At the ML-r²SCAN level, tetragonal Ag$_{2}$Pt$_{4}$CuSb$_{3}$ (P$\bar{4}$m2) shows a B/G of 7.22.
According to ML-r2SCAN+rVV10, cubic Ga$_{3}$SbSe$_{3}$ (P2$_{1}$3) has a B/G of 1.57.
At the ML-r²SCAN level, HoCo3B2 (P6/mmm) shows a B/G of 1.55.
According to ML-r2SCAN+U, TiSCrO6 (P-31c) has a B/G of 1.78.
At the ML-r²SCAN level, rhombohedral MgPt$_{2}$Si (R$\bar{3}$c) shows a B/G of 2.68.
At the ML-r²SCAN level, trigonal Cs$_{2}$GeF$_{6}$ (P$\bar{3}$m1) shows a B/G of 2.04.
According to ML-r²SCAN, orthorhombic Nb$_{7}$Cr$_{12}$B$_{4}$C$_{6}$ (C222$_{1}$) has a B/G of 1.58.
At the ML-r²SCAN level, BaAg2 (P6/mmm) shows a B/G of 2.26.
According to ML-r2SCAN+rVV10, monoclinic Ni$_{2}$HfTe$_{3}$ (P2$_{1}$/m) has a B/G of 1.93.
At the ML-r²SCAN level, hexagonal Zr$_{2}$TaZn$_{6}$ (P6/mmm) shows a B/G of 1.56.
According to ML-r2SCAN+rVV10, orthorhombic Cd$_{2}$AuAlS$_{4}$ (Fmm2) has a B/G of 3.15.
According to ML-r²SCAN, Y2MgPt3Si4 (P-4m2) has a B/G of 2.44.
According to ML-r²SCAN, hexagonal La$_{2}$CuGe$_{3}$ (P6/mmm) has a B/G of 1.47.
According to ML-r2SCAN+rVV10, TlYS2 (R-3m) has a B/G of 1.75.
According to ML-r2SCAN+rVV10, orthorhombic KGd$_{3}$O$_{2}$NBr$_{3}$ (Fmmm) has a B/G of 1.94.
At the ML-r2SCAN+U level, SrMo(PO4)2 (P-3) shows a B/G of 1.52.